Surrogate-model predictions

{"compound": "wurtzite GaN", "system": "N interstitial and the Hf_Ga substitutional defect side by side", "method": "ML-predicted HSE06", "remark": "shallow levels aren't counted", "+1/0 level, VBM-referenced [eV]": 1.7}
{"compound": "bulk 2H-MoS2", "system": "nearest-neighbor pair of a F_i interstitial and La on the Mo site", "method": "ML-HSE06", "binding energy of the -1 complex [eV]": 0.72}
{"compound": "α-Al2O3", "space_group": "R-3c", "system": "Ga-on-O substitution immediately neighbouring As on the O sublattice", "method": "ML-predicted HSE06", "binding energy at E_F = the valence band's top [eV]": -3.26}
{"compound": "bulk 2H-WS2", "system": "Ta atom at an interstitial site carrying total charge +2", "method": "surrogate HSE06", "migration barrier [eV]": 1.56}
{"compound": "diamond-cubic Ge", "space_group": "Fd-3m", "system": "In on Ge's site next to interstitial vanadium (V, which isn't a vacancy)", "method": "ML-predicted HSE", "binding energy (positive if bound) for Fermi energy at the valence band edge [eV]": 0.81}
{"compound": "Ga2O3", "space_group": "C2/m", "system": "W migration by the interstitial mechanism, β-phase, charge +4", "method": "estimated r2SCAN", "migration barrier [eV]": 1.49}
{"compound": "3C-SiC", "system": "one Cl atom in place of a host C atom immediately neighbouring substitutional Ca on the C site", "method": "ML-estimated HSE06", "binding energy of the pair in charge state +3 [eV]": 0.94}
{"compound": "bixbyite In2O3", "space_group": "Ia-3", "system": "F on the O site paired with a Cl_i interstitial", "method": "estimated HSE06", "neutral-state association energy [eV]": -0.25}